# A fitted model's guesses for real and hypothetical materials

Task: estimate the ML-r2SCAN result for the (233) facet of Y<sub>6</sub>Ni<sub>2</sub>Ga (Immm, #71).
Answer: energy of hydrogen adsorption with the regularized-restored SCAN (r²SCAN) functional -1.2 eV

Q: What does ML-r2SCAN+rVV10 give for NiWSe<sub>2</sub>Cl<sub>2</sub> (P3m1, #156)?
A: The hole effective mass is 1.3 m_e.

Q: What does ML-r2SCAN with HSE06 band edges give for Co on Mg's site in Ba3MgNb2O9 (P-3m1) (remark: further charges may be stable)?
A: The (0/+1) CTL above the VBM is 1.8 eV.

Task: estimate the ML-r2SCAN+rVV10 result for Mg<sub>13</sub>H<sub>14</sub>N<sub>2</sub>O<sub>6</sub> (P1, #1).
Answer: effective mass of electrons 1.0 m_e

Task: estimate the ML-r2SCAN+rVV10 result for Pbam Bi2Al4O9(010) on Pnma CaTiO3(001), fit 2 (remark: this method failed a lab check).
Answer: work of interfacial separation 0.5 J m-2

Q: What does ML-r2SCAN+U give for the (100) facet of Ca<sub>2</sub>NiWO<sub>6</sub> (I4/m, #87)?
A: The E<sub>vac</sub> − E<sub>VBM</sub> is 6.2 eV.

Task: estimate the ML-HSE06 + spin-orbit coupling result for In<sub>0.5625</sub>Ga<sub>0.4375</sub>As<sub>0.875</sub>P<sub>0.125</sub>/Zn<sub>0.4375</sub>Cd<sub>0.3125</sub>Mg<sub>0.25</sub>S<sub>0.125</sub>Se<sub>0.875</sub> on a (001) In<sub>0.275</sub>Al<sub>0.725</sub>As substrate (remark: this method failed a lab check).
Answer: conduction band discontinuity ΔE<sub>c</sub> (positive if higher in Zn<sub>0.4375</sub>Cd<sub>0.3125</sub>Mg<sub>0.25</sub>S<sub>0.125</sub>Se<sub>0.875</sub>) 0.4 eV

Task: estimate the ML-r2SCAN+rVV10 result for Li<sub>3</sub>BiO<sub>3</sub> (P2<sub>1</sub>3, #198).
Answer: effective mass of electrons 2.2 m_e

Task: estimate the ML-r2SCAN+rVV10 result for Si<sub>14</sub>H<sub>11</sub>NO<sub>4</sub> (C2/c, #15).
Answer: hole effective mass 2.1 m_e

Q: What does ML-r2SCANh give for Co3ZrO5 (Pc) (remark: without LO-TO splitting)?
A: The highest optical phonon frequency at Γ is 675 cm-1.

Task: estimate the ML-r2SCAN result for the Cu(Rh) alloy at 500 K.
Answer: GB segregation free energy -0.1 eV

Task: estimate the ML-r2SCAN result for the (11-20) facet of BeTe (P6<sub>3</sub>mc, #186).
Answer: E<sub>vac</sub> − E<sub>VBM</sub> 5.6 eV

Q: What does ML-r2SCAN give for Ba2PtRhC2 (Pmmm)?
A: The bulk modulus B<sub>0</sub> is 88 GPa.

Task: estimate the ML-r2SCAN+rVV10 result for Mn4V3IrSe16 (I-4m2) (remark: without LO-TO splitting).
Answer: highest optical phonon frequency at Γ 330 cm-1

Task: estimate the ML-r2SCAN result for GeBi<sub>2</sub>O<sub>5</sub> (I4<sub>1</sub>/a, #88).
Answer: average linear thermal expansion coefficient at 300 K 10 10⁻⁶/K

Q: What does ML-r2SCAN, from the Fermi surface give for Sc<sub>2</sub>YS (P6<sub>3</sub>/mmc, #194)?
A: The average Drude plasma frequency is 2.2 eV.